1. manganese palladium germanide MnPdGe (space group Pm, #6): ML-r2SCAN meta-GGA bulk modulus 115 GPa
2. Sn3Tl5 (space group Cmcm): ML-r2SCAN meta-GGA bulk modulus 37.7 GPa
3. CrVO2BrF (space group I4/m): ML-r²SCAN+U bulk modulus 64 GPa
4. Tb2O2S (space group P-3m1): ML-r2SCAN meta-GGA bulk modulus 130 GPa
5. Nb2Hf5CaCN6 (space group R-3m, #166): ML-r2SCAN meta-GGA bulk modulus 242 GPa
6. intermetallic YTi2 (space group I41/amd, #141): ML-r2SCAN meta-GGA bulk modulus 67 GPa
7. AlCu5PtRbSb2 (space group P3m1, #156): ML-r2SCAN meta-GGA bulk modulus 54 GPa
8. Hf4AuGeN2 (space group P-6m2): ML-r2SCAN meta-GGA bulk modulus 184 GPa
9. Ga5Ge2Bi (space group Pm): ML-r2SCAN meta-GGA bulk modulus 51.3 GPa
10. RhSbS3 (space group Pnma): ML-r2SCAN meta-GGA bulk modulus 51.9 GPa
11. LiBa3NH4 (space group I4/mcm): ML-r2SCAN meta-GGA bulk modulus 30.9 GPa
12. LaAl3B4O12 (space group R32, #155): ML-r2SCAN meta-GGA bulk modulus 199 GPa